Learned estimates of DFT results for materials that may not exist.

ML-r2SCAN+rVV10 gives a neutral S vacancy in TaS3 [P21/m] (S-rich) a ΔM_net of 0.00 μB.

ML-DFT-r2SCAN predicts that a neutral C vacancy in Ti2TaGaC2 [P63/mmc] (C-rich) has a ΔM_net of 0.00 μB.